These calculated values have been blurred a little, so none is exact.

The approximate HSE06 prediction for the conduction band offset of Si0.75Ge0.25 with respect to Si of the heterojunction formed by Si0.75Ge0.25 on (110)-oriented Si (remark: the alloy is an ordered stand-in) is 0.07 eV.
For the metastable Ec − ε(-1/-2) of Sn at the Si position (SnSi) in beta-Si3N4, approximate HSE06 yields 2.81 eV.
Applied to O in an interfacial interstitial site of the Ge-on-Si0.25Ge0.75(001) heterostructure (1.59×10¹⁴/cm²) (remark: the alloy is an ordered stand-in), approximate r2SCAN gives the segregation energy from bulk Ge as -1.8 eV.
Here the segregation energy from bulk Si for Zn_Ge or Zn_Si at the Ge/Si(001) interface (1.69×10¹⁴/cm²) is given by approximate r2SCAN as -0.75 eV.
For Sn substituting for Al or Ga at the Al0.25Ga0.75N/GaN(0001) interface (2.85×10¹⁴/cm²), the interface segregation energy with respect to a bulk-like site in GaN at the approximate HSE06 level of theory is about 0.01 eV.
Applied to Al_Ge or Al_Si at the Ge/Si(001) interface (1.69×10¹⁴/cm²), approximate HSE06 gives the segregation energy from bulk Si as about -0.65 eV.
The table lists the approximate HSE06 metastable Ec − ε(+5/+4) for the Cl-O pair (Cl_O–O_i) in α-Al2O3 (remark: Cl_O–O_i(+5) can rearrange into a lower defect; Cl_O–O_i(+5) has rearranged away from the named sites; Cl_O–O_i(+5) may not be converged) as about 7.90 eV.
Next is Sb_As at the AlAs/GaAs(001) interface (1.56×10¹⁴/cm²), where approximate HSE06 puts the ΔE (substituting for As in bulk AlAs, relative to the main interface site) at about 0.3 eV.
Approximate r2SCAN+rVV10 with HSE06 band edges puts the valence band offset of ZnPS3 with respect to SnS for the SnS/ZnPS3 vdW heterojunction (remark: this method failed a lab check: barrier for holes) at about -1.90 eV.
System: the interface of Ge on Si0.25Ge0.75(001) (remark: the alloy is an ordered stand-in); functional: approximate HSE06; valence band offset of Ge with respect to Si0.25Ge0.75: 0.22 eV.
Question: For the Mg(10-11)/Mg3P2O8(011) interface (remark: this method failed a lab check: a barrier's change between two metals on one substrate), what is the n-SBH in approximate r2SCAN+rVV10 with HSE06 band edges? Answer: 1.91 eV.
According to approximate HSE06, the valence band offset of GaP with respect to Si for the heterojunction formed by GaP on (001)-oriented Si equals -0.58 eV.
